Estimates, from a fitted model

For each compound: ML-estimated bandgap [eV]; ML-estimated shear modulus [GPa]; ML-estimated Debye characteristic temperature [kelvins]; ML-estimated Young's modulus [GPa]; ML-estimated volume per atom [Å³ per atom]
ScAl2BiO6 3.7 80 520 210 11.07
BaMnGeTeS3 2.2 17.1 216 43 27.4
Sr3Nd2(PS4)4 3.2 18.4 266 47 23.9
Ti0.95Zr0.05O2 3.2 92 705 240 10.76
Rb2Dy2Hf3O10 5.1 78 424 190 14.56
Li0.94Cs0.06F 12.2 38.4 579 90 9.47
Li2Be3Zn2F12 8.9 27.3 419 68 10.95
Mn0.16Cu0.84CrFeO4 1.4 68 524 180 10.27
P63/mmc K2Ba3C3O9F2 6.1 22.1 311 55 15.78
GaSb0.2As0.8 1.0 42.8 321 100 23.8
CaMn1.94Mg0.06P2 0.9 41.7 364 110 18.77
Ba3SnAs2Se8 1.2 16.5 187 42 29.6
Na0.92Ag0.08Sr3SbO6 3.8 52 408 130 14.50
Ba3Se3ClO8 4.5 22.1 255 57 18.38
NMoO4 2.8 13.9 256 35 14.30
Ba3CeInS6 2.4 25.2 240 66 27.6
LiAlS2 4.8 23.4 420 60 19.69
Sr2Fe2S3O2 1.1 32.5 308 80 18.55
Yb0.1Lu0.9Cl3 6.1 11.2 178 29 29.4
KGa3S5 3.5 15.7 247 41 23.9
Ce3In2Te7I0.8Cl0.2 1.0 20.0 181 52 32.7
P-1 Cs3GeAsSe7 1.7 7.2 131 19 34.0
B2EuK6S10Zn3 2.4 12.9 232 33 24.9
CsRb(SbSe4)2 1.7 8.9 145 22 32.4